{"formula": "(110)-oriented Na2 Pd1 Se2 surface", "sg": "Cmc2₁", "xc": "ML-r²SCAN+rVV10", "surface energy γ [J/m²]": 0.5}
{"formula": "Nb₂AgS₄ in bilayer form", "xc": "ML-r²SCAN+rVV10", "remark": "this method failed a lab check", "W_sep [J/m²]": 0.41}
{"formula": "zircon (ZrSiO₄)", "case": "aluminum replacing silicon (Al_Si)", "xc": "ML-r2SCAN meta-GGA", "remark": "further charges may be stable", "trap level Et − Ev (−/0) [eV]": 0.9}
{"formula": "Mg2 S6 Tl2 U1", "sg": "C2/m", "xc": "ML-r²SCAN+rVV10", "predicted electronic band gap [eV]": 1.1}
{"formula": "In1 Li1 S2", "sg": "P3̄", "case": "lithium vacancy (V_Li)", "xc": "ML-HSE06 hybrid DFT", "remark": "further charges may be stable", "trap level Et − Ev (−/0) [eV]": 0.8}
{"formula": "F in Cu at 450 K", "xc": "ML-r2SCAN meta-GGA", "free energy change per solute atom on segregation from the bulk to grain boundaries [eV]": -1.0}
{"formula": "Al2Te2S", "sg": "Imm2", "case": "(121) surface, from the bulk band edges", "xc": "ML-HSE06 hybrid DFT", "valence band maximum below the vacuum level [eV]": 6.8}
{"formula": "Ag2 Ca5 Sn5", "sg": "C2/m", "xc": "ML-r2SCAN meta-GGA", "G [GPa]": 25}
{"formula": "(1̄11)-oriented Cd1 Ge2 O7 Sr2 surface", "sg": "P1̄", "xc": "ML-r²SCAN+rVV10", "surface energy γ [J/m²]": 0.9}
{"formula": "Ba1 Cd4 Mg7 O13 Rb2", "sg": "P2₁", "xc": "ML-r2SCAN meta-GGA", "effective mass of holes [m_0]": 5}
{"formula": "Ca3 Ge1 Mn3 O12 Si2", "sg": "Cmcm", "xc": "ML-r²SCAN+U", "conduction-band effective mass [m_0]": 0.5}
{"formula": "C₁₆H₇CuN₉", "sg": "P1̄", "xc": "ML-r²SCAN+rVV10", "conduction-band effective mass [m_0]": 23}
{"formula": "Fe1 Ir4", "sg": "I4/m", "xc": "ML-r²SCAN+rVV10", "B0 [GPa]": 327}
{"formula": "P63/mmc Be(0001) on Fm-3m Li3Sb(100), fit 3", "xc": "ML-r²SCAN+rVV10", "remark": "this method failed a lab check", "ideal work of separation [J/m²]": 1.2}
{"formula": "Al0.8125Ga0.1875As/InAs0.1875P0.8125 on In0.375Al0.625As(001)", "xc": "ML-HSE06 + SOC", "remark": "this method failed a lab check", "conduction band lineup (InAs₀.₁₈₇₅P₀.₈₁₂₅ measured from Al₀.₈₁₂₅Ga₀.₁₈₇₅As) [eV]": -0.5}
{"formula": "Sr2SnGeN4", "sg": "I-4", "xc": "ML-evGW0", "predicted electronic band gap [eV]": 3.3}